Output of a DFT surrogate:

| compound | functional | result |
|---|---|---|
| F-43m BAs(110) on P3121 BaZnO2(10-12), fit 2 | ML-r²SCAN+rVV10 with HSE06 band edges | valence band lineup (BAs measured from BaZnO2) 2.32 eV |
| orthorhombic MoO3 (100) grown on orthorhombic SrZnO2 (001) | ML-r²SCAN+rVV10 with HSE06 band edges | valence band lineup (MoO3 measured from SrZnO2) -1.98 eV |
| cubic CsH (111) grown on hexagonal CdSe (10-10) | ML-r²SCAN+rVV10 with HSE06 band edges | valence band lineup (CsH measured from CdSe) 0.40 eV |
| P42/nmc HfO2(100) on R-3c InF3(10-14) | ML-r²SCAN+rVV10 with HSE06 band edges | valence band lineup (HfO2 measured from InF3) 2.49 eV |